Surrogate-model predictions

Pm-3n Mo3Ge(100) on P-3m1 MgBe2N2(0001) | surrogate r²SCAN+rVV10 (remark: this method failed a lab check: work of separation) | work of separation: 1.38 J/m²
rhombohedral AgScO2 (01-12) on top of cubic SnTe (110) | surrogate r²SCAN+rVV10 | work of separation: 0.54 J/m²
face-centered cubic Pb (100) on top of body-centered cubic Mo (110) | surrogate r²SCAN+rVV10 | work of separation: 2.29 J/m²
Pm-3m TiTc(100) on Pmn21 Cu2ZnSiS4(010) | surrogate r²SCAN+rVV10 (remark: this method failed a lab check: work of separation) | work of separation: 2.05 J/m²
L12 Ni3Si (110) on top of tetragonal AgLaOS (102) | surrogate r²SCAN+rVV10 (remark: this method failed a lab check: work of separation) | work of separation: 2 J/m²
Li(110) on RuSi(110) (caesium chloride structure) | surrogate r²SCAN+rVV10 (remark: this method has passed no lab check, and failed one on pairs that react) | work of separation: 2.11 J/m²
cubic YIr2 (111) on top of hexagonal Sc2O2S (0001) | surrogate r²SCAN+rVV10 (remark: this method failed a lab check: work of separation) | work of separation: 1.67 J/m²
I41md TaAs(103) on R-3m Sr2NI(0001) | surrogate r²SCAN+rVV10 (remark: this method failed a lab check: work of separation) | work of separation: 0.22 J/m²